compound & space group & case & method & formation energy E$_{f}$ [eV] \\
\hline
C1 La5 Se4 & I4, no. 79 & neutral Se monovacancy, μ_Se at the Se-rich limit & ML-r2SCAN+rVV10 & 5.00 \\
Mn3 Sn1 & Pnma, no. 62 & neutral Sn monovacancy, μ_Sn at the Sn-rich limit & ML-r2SCAN meta-GGA & 1.76 \\
La5 P4 Te1 & Immm, no. 71 & neutral P monovacancy, μ_P at the P-rich limit & ML-r2SCAN+rVV10 & 4.01 \\
ZrSnGe & C2/m & neutral Zr vacancy, Zr-rich & ML-r2SCAN meta-GGA & 2.81 \\
I10 Pt1 Tb6 & P-1, no. 2 & neutral Tb monovacancy, μ_Tb at the Tb-rich limit & ML-r2SCAN+rVV10 & 1.95 \\
Fe6 Ge6 Y1 & P6/mmm, no. 191 & neutral Ge monovacancy, μ_Ge at the Ge-rich limit & ML-r2SCAN meta-GGA & 1.37 \\
P1 Se2 & P-3m1, no. 164 & neutral Se monovacancy, μ_Se at the Se-rich limit & ML-r2SCAN+rVV10 & 0.01 \\
Sr3CaS4 & P4/mmm & neutral Sr vacancy, Sr-rich & ML-r2SCAN+rVV10 & 7.86 \\
Mg1 O6 Sr2 Te1 & C2/m, no. 12 & neutral O monovacancy, μ_O at the O-rich limit & ML-r2SCAN meta-GGA & 3.82 \\
Ga1 In6 S18 Sb4 Tl1 & Pm, no. 6 & neutral S monovacancy, μ_S at the S-rich limit & ML-HSE06+D3 & 1.39 \\
La2Au4Ga3Si & P-4m2 & neutral Ga vacancy, Ga-rich & ML-r2SCAN meta-GGA & 1.30 \\
Ge2 Si1 Sn1 & Pc, no. 7 & neutral Sn monovacancy, μ_Sn at the Sn-rich limit & ML-r2SCAN meta-GGA & 2.75 \\
Ag1 N1 Sc3 & C2/c, no. 15 & neutral N monovacancy, μ_N at the N-rich limit & ML-r2SCAN meta-GGA & 4.67 \\
Ni1 O6 Sb1 Zn2 & P2$_{1}$/m, no. 11 & neutral O monovacancy, μ_O at the O-rich limit & ML-r2SCAN+U & 1.12 \\
B6 Mn4 O12 Po1 & I-43m, no. 217 & neutral O monovacancy, μ_O at the O-rich limit & ML-r2SCAN meta-GGA & 6.00 \\
Pd4 Ru1 Y5 & P4/mmm, no. 123 & neutral Y monovacancy, μ_Y at the Y-rich limit & ML-r2SCAN meta-GGA & 2.77 \\